ML estimates for real and hypothetical materials (not simulated directly)

We ran ML-r2SCAN on a MoW gate electrode on a-Al2O3 (remark: a learned potential made the glass) and found that its unrelaxed work of separation is 2.34 J/m^2.
When a tetragonal NbPd3 (001) contact on calcium ferrite-type SrIn2O4 (100) is calculated with ML-r2SCAN+rVV10 with HSE06 band edges (remark: this method failed a lab check), the electron injection barrier is 0.02 eV.
When Ho2PoS2 in No. 39 is calculated with ML-r2SCAN and r2SCAN+rVV10, the high-frequency dielectric constant ε∞ is 7.84.
We ran ML-r2SCAN+rVV10 with HSE06 band edges on an orthorhombic Nb2B3 (010) contact on cubic AlP (110) (remark: this method failed a lab check) and found that its electron injection barrier is 0.88 eV.
When amorphous As87Y13 oxide is calculated with ML-r2SCAN (remark: a learned potential made the glass), the formation energy E_f is -2.02 eV per atom.
We ran ML-r2SCAN+rVV10 on glassy Sb-Te-Si (34 at.% Te and 23 at.% Si, balance Sb) (remark: a learned potential made the glass) and found that its Young's modulus E is 27.8 GPa.
We ran ML-r2SCAN+rVV10 on Os (0001) deposited on Ni2B (101) (remark: this method failed a lab check) and found that its ideal work of separation is 4.93 J/m^2.
When R-3 CaSnF6(11-20) on P42/mcm AgTaF6(110) is calculated with ML-r2SCAN+rVV10 (remark: this method failed a lab check), the ideal work of separation is 0.64 J/m^2.
When a LaIrSiO(001) slab in No. 129 is calculated with ML-r2SCAN, the E_surf is 1.03 J/m^2.
When the (0001) surface of Ba8Hf3Sb4O24 in P-3m1 is calculated with ML-r2SCAN, the E_surf is 0.85 J/m^2.
We ran ML-r2SCAN+rVV10 on Co (0001) deposited on Ti2N (110) (remark: this method failed a lab check) and found that its ideal work of separation is 3.60 J/m^2.
When SrTiO3/AgNbO3 on PbZr0.5Sn0.5O3(001) is calculated with an ML model of a dielectric-dependent hybrid with spin–orbit coupling (remark: this method failed a lab check), the valence-band edge of SrTiO3 above that of AgNbO3 is -0.33 eV.
When Fm-3m Ag(111) on P42/n Hf3Si(100), fit 4 is calculated with ML-r2SCAN+rVV10 (remark: this method failed a lab check), the ideal work of separation is 2.63 J/m^2.
We ran ML-r2SCAN on PaAlC2 in No. 155 and found that its effective mass of a hole (m*h) is 0.90 mₑ.
When CrPTe in P213 is calculated with ML-DD-r2SCANH with spin-orbit coupling, the predicted band-gap energy is 1.01 eV.
We ran ML-r2SCAN on YZn2Au4Al in No. 166 and found that its shear modulus is 28.3 GPa.